These calculated values have been blurred a little, so none is exact.

Note that the approximate HSE06 migration barrier along [0 1 0] for chromium diffusing interstitially in orthorhombic YF₃ (Pnma, q = 0, unpaired electrons: 4) is 0.68 eV.
The approximate HSE06 data give the E_mig for 3D diffusion for Fe migration by the vacancy mechanism in BN (F-43m, zinc-blende, on B's site, paired with a vacancy of B, charge -3, unpaired electrons: 1) as about 4.51 eV.
System: a missing aluminum atom (v_Al) in theta-Al₂O₃ (remark: v_Al(+2) can rearrange into a lower defect; the host may rearrange around v_Al(+2); the host may rearrange around v_Al(+1)); functional: approximate PBE0; E(+/2+) - E_VBM: about 0.55 eV.
As for the Al₀.₅Ga₀.₅As/GaAs(001) heterostructure with an interfacial As atom replaced by Bi (1.56×10¹⁴ per cm²), the E(As site, 1st atomic layer of GaAs) − E(main interface site) with approximate HSE06 comes out at about 0.09 eV.
At the approximate r2SCAN level, the energy at the As site in the seventh atomic layer of In₀.₅Ga₀.₅As relative to the main interface site for the In₀.₅Al₀.₅As/In₀.₅Ga₀.₅As(001) heterostructure with an interfacial As atom replaced by P (1.44×10¹⁴ per cm²) is 0.0 eV.
For diffusion of indium-site yttrium via indium vacancies in bixbyite In₂O₃ (Ia3̄, q = -3), the approximate r2SCAN E_mig for 3D diffusion is about 2.22 eV.
The approximate r2SCAN number for the binding energy Eb (positive means attraction) for (Al_Ga–Be_Ga)× from Al_Ga× + Be_Ga× of Al on Ga's site next to Be on Ga's site in beta-Ga2O3 (C2/m) is about 0.4 eV.
The value we adopt for the approximate r2SCAN+rVV10 with HSE06 band edges Schottky barrier height for electrons of R-3m Bi(0001) on P6322 BaAl2O4(0001) (remark: this method failed a lab check: a barrier's change between two metals on one substrate) is 2.7 eV.
For ruthenium diffusing interstitially in 4H-SiC (P6₃mc, q = +2), the Em (3D, upper bound) expected from approximate r2SCAN is about 4.0 eV.
